formula	space group	functional	hole effective mass mh* [m₀]
TaFe2Cu2Ni4O12	P1, triclinic	ML-r²SCAN+U	3.8
Cs4SeS	P4/mmm	ML-r²SCAN+rVV10	3.3
NaBa2ReN4	P21, monoclinic	ML-r²SCAN	6.4
BaCrP2O7	P-1, triclinic	ML-r²SCAN+U	30.1